## SrAuSb in F-43m, No. 216
ML-r2SCAN meta-GGA results
E_coh per atom: 3.51 eV atom⁻¹

## La5Y3P8 in R-3m, No. 166
ML-r2SCAN+rVV10 results
E_coh per atom: 5.75 eV atom⁻¹

## Mn2SbSi in F-43m
ML-r2SCAN meta-GGA results
E_coh per atom: 3.33 eV atom⁻¹

## V6IrRb in Pm-3, No. 200
ML-r2SCAN meta-GGA results
E_coh per atom: 4.50 eV atom⁻¹

## Sr2Ni12Al5 in R-3m, No. 166
ML-r2SCAN meta-GGA results
E_coh per atom: 4.39 eV atom⁻¹

## Nb6PdSb in Pm-3
ML-r2SCAN meta-GGA results
E_coh per atom: 5.83 eV atom⁻¹

## CaPdZnAl in R3m
ML-r2SCAN meta-GGA results
E_coh per atom: 3.38 eV atom⁻¹

## Ba2Mg3As5S10F5 in C2/m, No. 12
ML-r2SCAN+rVV10 results
E_coh per atom: 4.17 eV atom⁻¹

## Sr2TeScO6 in P21/c, No. 14
ML-r2SCAN meta-GGA results
E_coh per atom: 5.40 eV atom⁻¹

## CaPtAs2O5 in Pm, No. 6
ML-r2SCAN+rVV10 results
E_coh per atom: 4.84 eV atom⁻¹

## Ca4Ta2O9 in P63/m, No. 176
ML-r2SCAN meta-GGA results
E_coh per atom: 6.61 eV atom⁻¹

## RbInSe2 in R-3m, No. 166
ML-r2SCAN meta-GGA results
E_coh per atom: 3.09 eV atom⁻¹